Approximate values: calculated results with some random noise added.

Estimated binding energy (positive if they attract) (between neutral defects) for P on Si's site next to interstitial Si in diamond cubic Si (Fd-3m) (remark: P_Si–Si_i(0) has rearranged away from the named sites) (approximate HSE06): 1.68 eV.
For vacancy-assisted diffusion of substitutional sodium on zinc sites in zinc oxide ZnO (3- charge state) (remark: The guest and the vacancy have formal charges of one sign, so they may repel, and be kept together only by the definition), the approximate r2SCAN top of the highest hop in which the guest moves is 0.3 eV.
For interstitial beryllium diffusion in tin oxide SnO (P4/nmm, tetragonal, 2+ charge state), the upper bound on the migration barrier (in all three dimensions) expected from approximate r2SCAN is about 2.23 eV.
Turning to the Rh impurity in Ag at T = 900 K, the approximate r2SCAN free energy of segregation to grain boundaries amounts to -0.03 eV.
When a vertical WTeS/MoSTe heterostructure of monolayers (remark: this method failed a lab check: barrier for holes) is treated with approximate r²SCAN+rVV10 with HSE06 band edges, the hole barrier from the lower sheet into the upper is 1.29 eV.
The upper bound on the migration barrier (in all three dimensions) for interstitial lanthanum diffusion in HfSiO4 (I4_1/amd, zircon-type, 3+ charge state), according to approximate r2SCAN, is about 2.6 eV.
For a vertical InOCl/MoSSe heterostructure of monolayers, the approximate r²SCAN+rVV10 with HSE06 band edges electron barrier from the lower sheet into the upper is about -1.0 eV.
